To the reader: each result here is what a machine-learned model estimates the named functional would give, not a calculation or measurement. Some random noise has been added.

For the 1NN complex of substitutional N on the O site with Te substituting for O in quartz-type GeO2, we find the ML-HSE06 binding energy (energy released when two neutral defects form a neutral pair) to be 0.62 eV.
The pair binding strength (energy by which the neutral pair lies below its separate neutral constituents) for the F-on-N substitution next to Cl at a site normally held by N in BN (F-43m), according to ML-HSE06, is 1.51 eV.
The entry for Au at an interstitial site directly beside Zn at an interstitial site in rutile GeO2 records the ML-HSE06 pair dissociation energy (energy needed to split the neutral pair into isolated neutral defects) as 1.7 eV.
As for a single Cl atom replacing Te adjacent to the Br-on-Te substitution in zinc-blende CdTe (remark: all defects neutral), the defect-pair binding energy with ML-HSE06 comes out at 0.1 eV.
Within the ML-HSE06 approximation, the defect-pair binding energy for a complex of As on the In sublattice and substitutional Fe on the In site at nearest-neighbour separation in In2O3 (Ia-3) (remark: all defects neutral) takes the value 0.1 eV.
Density functional theory with ML-HSE06 puts the association energy (energy released on pairing, with all species neutral) for the Bi_S substitutional defect immediately neighbouring one Ta atom adsorbed on the sheet in monolayer WS2 at 1.07 eV.
